Estimates from a network trained on simulations for known or invented materials (not first-principles results):

Formula & Symmetry & Functional & Interband ε2 (0.75 eV) \\
\hline
Bi2CdTi & Pnma, #62 & ML-r2SCAN & 33.8 \\